Surrogate-model predictions

| Crystal | Space group | Case | Functional | Remark | Result |
|---|---|---|---|---|---|
| HfZrO4 | Pc | Fe on Hf's site next to interstitial Fe, an ordered alloy | ML-estimated HSE06 | shallow levels aren't counted | 0/-1 charge-state transition energy above the VBM 3.21 eV |
| rutile SnO2 | P42/mnm | As on O's site next to Zn on Sn's site | estimated HSE06 | shallow levels aren't counted | (+3/+1) level measured from the valence band maximum 1.56 eV |
| β-Si3N4 | P63/m | nearest-neighbour pair of an extra Fe atom between lattice sites and Ga at a site normally held by Si | ML-HSE06 | shallow levels aren't counted | transition level above valence band (0/-1) 3.83 eV |
| 4H-SiC | P63mc | sodium atom at an interstitial site beside nitrogen substituting for silicon | ML-HSE06 | shallow levels aren't counted | transition level above valence band (+1/0) 1.68 eV |
| α-Al2O3 | - | single Mn atom replacing Al with La on the Al sublattice as its nearest neighbour | estimated HSE06 | shallow levels aren't counted | thermodynamic 0/-1 level above the valence band 3.75 eV |
| Si2N2O | Cmc21 | H at an interstitial site and substitutional Mn on the Si site on neighbouring sites | ML-predicted HSE06 | shallow levels aren't counted | transition level above valence band (-1/-3) 5.68 eV |
| monoclinic ZrO2 | - | one La atom in place of a host Zr atom next to Mn substituting for Zr | surrogate HSE06 | shallow levels aren't counted | transition level above valence band (0/-1) 1.31 eV |
| A-type La2O3 | - | first-neighbour pair formed by an extra Cl atom between lattice sites and one Ba atom in place of a host La atom | ML-HSE06 | shallow levels aren't counted | 0/-1 level, VBM-referenced 2.67 eV |
| α-quartz SiO2 | P3221 | Al_Si-H_i complex | surrogate HSE06 | shallow levels aren't counted | 0/-2 level relative to the VBM 6.41 eV |
| germanium | - | Al_Ge-In_Ge pair | surrogate HSE06 | shallow levels aren't counted | transition level above valence band (-1/-2) 0.37 eV |
| cubic CeO2 | - | H_i interstitial beside the Ce vacancy | ML-HSE06 | shallow levels aren't counted | -1/-3 charge-state transition energy above the VBM 1.4 eV |
| zinc-blende SiGe | - | one Fe atom in an interstitial position with one Cr atom in an interstitial position as its nearest neighbour, an ordered alloy | ML-predicted HSE06 | shallow levels aren't counted | +2/+1 level relative to the VBM 0.28 eV |